Surrogate-model predictions

| Compound | Symmetry | Case | Theory | Remark | Result |
|---|---|---|---|---|---|
| hexagonal La2O3 | - | Zr on interstitial sites carrying total charge +4 | surrogate r2SCAN | - | migration barrier 1.93 eV |
| monoclinic HfO2 | - | interstitial Ru atom [+1] | estimated HSE06 | - | migration barrier 3.21 eV |
| 3C-SiC | - | complex of substitutional Pd on the C sublattice and a vacant Si site | estimated HSE06 | - | equilibrium binding energy at mid-gap 5.23 eV |
| ZnSe | F-43m | Sn interstitial in charge state +1, zinc-blende | ML-estimated HSE06 | - | kinetic barrier to long-range diffusion 0.87 eV |
| beta-Si3N4 | P63/m | As occupying one N site with the P-on-N substitution as its nearest neighbour | ML-predicted HSE06 | shallow levels aren't counted | location of ε(0/-2) above the valence band edge 5.05 eV |
| θ-Al2O3 | - | P on the O site paired with a Ni_i interstitial | ML-HSE06 | shallow levels aren't counted | position of the 0/-1 level above the VBM 4.46 eV |
| silicon | - | Ag occupying one Si site adjacent to one Ag atom in place of a host Si atom | ML-predicted HSE06 | - | binding energy associated with Ag_Si(0) + Ag_Si(+1) → Ag_Si–Ag_Si(+1) 1.63 eV |
| wurtzite GaN | P63mc | nearest-neighbor pair of a nitrogen atom at an interstitial site and carbon in place of one nitrogen atom | estimated HSE06 | - | charge-neutral pair binding energy 2.59 eV |